Estimates for ideal, clean interfaces

We ran estimated r2SCAN+rVV10 on ZrB<sub>12</sub> (110) (Fm-3m) grown on HfZrO<sub>4</sub> (001) (P2<sub>1</sub>) [ferroelectric hafnia (100)] (remark: this method failed a lab check: work of separation) and found that its work of separation W<sub>sep</sub> is 2.3 J m⁻².
We ran estimated r2SCAN+rVV10 on VNi<sub>3</sub> (112) (I4/mmm) grown on Pd<sub>3</sub>Te<sub>2</sub> (110) (Cmcm) and found that its work of separation W<sub>sep</sub> is 3 J m⁻².
When YZn (110) (Pm-3m) grown on CoGe (001) (C2/m) is calculated with estimated r2SCAN+rVV10, the work of separation W<sub>sep</sub> is 3.5 J m⁻².
We ran estimated r2SCAN+rVV10 on HfSi<sub>2</sub> (010) (Cmcm) grown on YSe (100) (Fm-3m) and found that its work of separation W<sub>sep</sub> is 2 J m⁻².
We ran estimated r2SCAN+rVV10 on Co<sub>2</sub>MnSi (110) (Fm-3m) grown on Y<sub>2</sub>C<sub>3</sub> (110) (I-43d) and found that its work of separation W<sub>sep</sub> is 2.6 J m⁻².
When Cu (111) (Fm-3m) grown on InI (001) (Cmcm) is calculated with estimated r2SCAN+rVV10 (remark: this method failed a lab check: work of separation), the work of separation W<sub>sep</sub> is 0.8 J m⁻².
We ran estimated r2SCAN+rVV10 on Pd<sub>2</sub>B (010) (Pnnm) grown on RbDyS<sub>2</sub> (10-11) (R-3m) (remark: this method failed a lab check: work of separation) and found that its work of separation W<sub>sep</sub> is 1 J m⁻².
We ran estimated r2SCAN+rVV10 on Ir<sub>2</sub>P (111) (Fm-3m) grown on Ag<sub>3</sub>AsS<sub>4</sub> (010) (Pmn2<sub>1</sub>) (remark: this method failed a lab check: work of separation) and found that its work of separation W<sub>sep</sub> is 1.6 J m⁻².